ML estimates for known or invented materials:

| crystal | symmetry | method | Debye temperature [K] |
|---|---|---|---|
| Ba2SmSnO6 | Fm-3m | ML-DFT (r2SCAN) | 396 |
| Hf₅Ti₃Mn₆V₃Ni₃ | R3 | ML-DFT (r2SCAN) | 375 |
| Y₁₀TiSi₃Ge₆ | P4̄2m | ML-DFT (r2SCAN) | 368 |
| Ti6Si3Bi2Pd10 | R3m | ML-DFT (r2SCAN) | 274 |
| Mg4Al12FeCu12Ni9 | P-3m1 | ML-DFT (r2SCAN) | 457 |
| NiGa2SiO6 | C2/c | ML-r²SCAN+U | 596 |
| Ca₆Al₂Si₆Ag₃Bi₃ | Cmcm | ML-DFT (r2SCAN) | 296 |
| Mg₃Cu | P6₃cm | ML-DFT (r2SCAN) | 399 |
| Y₂CaHfO₆ | P2₁/c | ML-DFT (r2SCAN) | 483 |
| ZrTi₄S₈ | R3̄m | ML-DFT (r2SCAN) | 472 |
| AsOF₃ | P2₁2₁2₁ | ML-DFT (r2SCAN) | 283 |
| Ba₂Sr₃Zn₂Si₃Ni₅ | P4/mmm | ML-DFT (r2SCAN) | 239 |